{"compound": "MoSeTe", "space_group": "P-3m1", "method": "ML-r2SCAN+rVV10", "average lattice thermal conductivity κ_L at 300 K without isotope scattering (Boltzmann transport equation, r2SCAN) [W/mK]": 24.7}
{"compound": "B7S10", "space_group": "R32, No. 155", "system": "for T = 300 K", "method": "ML-r²SCAN", "lattice thermal conductivity κ_l in the absence of isotopic disorder [W/mK]": 6.0}
{"compound": "YUTl2AtSe5", "space_group": "Pmn21, No. 31", "system": "for T = 300 K", "method": "ML-r²SCAN", "lattice thermal conductivity κ_l in the absence of isotopic disorder [W/mK]": 0.48}
{"compound": "ordered Mg0.5Cd0.5S", "space_group": "P-4m2, No. 115", "method": "ML-r²SCAN", "average lattice thermal conductivity κ_L at 300 K without isotope scattering (Boltzmann transport equation, r2SCAN) [W/mK]": 11.5}
{"compound": "CuHg2GaS4", "space_group": "Fddd, No. 70", "system": "for T = 300 K", "method": "ML-r2SCAN+rVV10", "lattice thermal conductivity κ_l in the absence of isotopic disorder [W/mK]": 0.75}
{"compound": "CaTiS3", "space_group": "Pnma", "method": "ML-r2SCAN+rVV10", "average lattice thermal conductivity κ_L at 300 K without isotope scattering (Boltzmann transport equation, r2SCAN) [W/mK]": 2.07}
{"compound": "Ba4Cu2O7", "space_group": "C2/m, No. 12", "system": "for T = 300 K", "method": "ML-r2SCAN+U+rVV10", "lattice thermal conductivity κ_l in the absence of isotopic disorder [W/mK]": 4.6}
{"compound": "NaBa2ReO6", "space_group": "I4/m", "system": "temperature: 300", "method": "ML-r²SCAN", "average lattice thermal conductivity κ_L at 300 K without isotope scattering (Boltzmann transport equation, r2SCAN) [W/mK]": 1.28}